Estimates, from a fitted model

For each compound: ML-estimated band gap [eV]; ML-estimated volume per atom [Å³]; ML-estimated room-temperature thermal conductivity [W/(m K)]
La$_5$Mn$_6$O$_4$S$_7$ is 1.4 18.64 1.72
Li$_2$SbTeAu$_2$I$_9$ is 1.2 35.7 0.342
Sr2NCl0.2I0.8 is 2.3 26.1 1.52
KFe$_5$PbO$_9$ is 1.8 13.11 3.47
ScLiSe$_2$ is 2.2 20.8 2.61
Li2Bi2GeS6 is 1.6 22.3 0.88
NaDyTe$_2$ is 2.1 31.5 1.67
AgBiTa2Se6 is 0.51 23.6 0.88